These calculated values have been blurred a little, so none is exact

[approximate HSE] monoclinic hafnium(IV) oxide [#14], (Nb_Hf–Hᵢ) defect complex: trap level Et − Ev (+2/+1) = 4 eV